Rough figures, taken from calculations and perturbed at random

Task: estimate the approximate HSE06 result for a N atom at an interstitial site beside Ti at a Hf site in monoclinic HfO2 (remark: a lower state of Ti_Hf–N_i(-4) may be missing; Ti_Hf–N_i can rearrange into a lower defect; N_i(-3) can rearrange into a lower defect; the host may rearrange around N_i(-3); N_i can rearrange into a lower defect).
Answer: complex binding energy, Ti_Hf(-1) + N_i(-3) → Ti_Hf–N_i(-4) -0.05 eV

Task: estimate the approximate r2SCAN result for Ga(i) carrying total charge +3 in Al2O3 (C2/m) (θ-phase).
Answer: migration barrier (along [0 1 0]) 0.37 eV

Q: What does approximate HSE06 give for silicon on the gallium site next to substitutional tellurium on the arsenic sublattice in In0.5Ga0.5As, with In and Ga in alternate (001) planes (the real alloy is mostly random)?
A: The binding energy (Fermi level at the valence band's top) is -0.51 eV.

Task: estimate the approximate HSE06 result for the Mg_Ga substitutional defect and P occupying one N site side by side in wurtzite GaN (remark: Mg_Ga–P_N can rearrange into a lower defect).
Answer: transition level below conduction band (0/-1) 2.06 eV

Task: estimate the approximate HSE06 result for a nearest-neighbor pair of substitutional Ga on the As sublattice and a Be atom occupying a Ga site in zinc-blende GaAs.
Answer: binding energy of the -1 complex 0.7 eV

Task: estimate the approximate HSE06 result for Si substituting for Al beside Be at an Al site in wurtzite AlN.
Answer: transition level below conduction band (+1/0) 5.08 eV

Task: estimate the approximate HSE06 result for substitutional Ti on the Si sublattice next to interstitial C in 4H-SiC (P63mc).
Answer: complex binding energy, Ti_Si(0) + C_i(0) → Ti_Si–C_i(0) 1.49 eV

Q: What does approximate HSE06 give for the first-neighbour pair formed by one Ti atom in place of a host Zr atom and an extra F atom between lattice sites in monoclinic ZrO2 (P21/c) (remark: the host may rearrange around Ti_Zr–F_i(0); Ti_Zr–F_i can rearrange into a lower defect)?
A: The ε(0/-1) above the valence band maximum is 1.7 eV.

Task: estimate the approximate r2SCAN result for the As interstitial carrying total charge +3 in SnO2 (rutile) (remark: r2SCAN's barrier changed by -0.36 eV from the smaller supercell to the larger, so it may not be converged in the cell's size).
Answer: migration barrier (in all three dimensions) 1.68 eV

Task: estimate the approximate r2SCAN result for the -4 state of the Ca_Ga–V_Ga complex in Ga2O3 (β-phase) (remark: The guest and the vacancy have formal charges of one sign, so they may repel, and be kept together only by the definition; In r2SCAN a form with the empty site further from the guest, or the host further rearranged, lies up to 0.5 eV below the lowest compact form; The r2SCAN search in 90 sites also met a path whose top is at only about 1.8 eV).
Answer: migration barrier (along [0 1 0]) 2.76 eV

Task: estimate the approximate HSE06 result for one F atom in place of a host O atom immediately neighbouring the Y-on-Hf substitution in HfZrO4 (Pc) (an ordered alloy).
Answer: reaction energy gain for F_O(+1) + Y_Hf(0) → F_O–Y_Hf(+1) 0.6 eV

Q: What does approximate HSE06 give for a Mg atom occupying a Si site paired with P on the Si site in α-quartz SiO2 (remark: the host may rearrange around Mg_Si–P_Si(-3); Mg_Si–P_Si(-3) may not be converged)?
A: The -1/-3 ionization level above the VBM is 7.92 eV.

Q: What does approximate HSE06 give for Cd at an In site next to substitutional Cd on the In sublattice in zinc-blende InP (remark: the host may rearrange around Cd_In–Cd_In(+1))?
A: The equilibrium binding energy at the valence band's top is 0.38 eV.

Q: What does approximate HSE06 give for Li at an interstitial site as a nearest neighbour of In substituting for Si in silicon?
A: The binding energy associated with In_Si(-1) + Li_i(+1) → In_Si–Li_i(0) is 0.65 eV.

Q: What does approximate r2SCAN give for Ca atom at an interstitial site [+2] in LaAlO3 (R-3c) (rhombohedral)?
A: The energy barrier for diffusion (excluding formation) (along [1 2 -1]) is 1.45 eV.

Q: What does approximate HSE06 give for a complex of As on the C sublattice and P occupying one C site at nearest-neighbour separation in diamond (remark: As_C–P_C(-1) has rearranged away from the named sites; the host may rearrange around As_C–P_C(-1); As_C–P_C(-2) has rearranged away from the named sites; the host may rearrange around As_C–P_C(-2))?
A: The transition level above valence band (-1/-2) is 5.28 eV.

Task: estimate the approximate HSE06 result for Mg on Cu's site next to Zn on Cu's site in cuprite Cu2O (remark: the host may rearrange around Mg_Cu–Zn_Cu(0)).
Answer: E_B (neutral) 0.77 eV